Predictions of a model fitted to DFT for real and hypothetical materials (not simulated directly).

With ML-r²SCAN, we obtain for Co3ZnAl3 [R-3m] an E_form of -0.31 eV/atom.
With ML-r²SCAN, we obtain for CaAu4Zn2Ga [R-3m] an E_form of -0.37 eV/atom.